At the ML-DFT-r2SCAN level, K5AuPoO2 in P4/mmm shows a hole effective mass of 3.3 m_0.